Crystal & Functional & Remark & W_sep [J/m²] \\
\hline
Fm-3m InTe(100)/Fddd TiGe2(111) junction & ML-r2SCAN+rVV10 & this method failed a lab check & 0.81 \\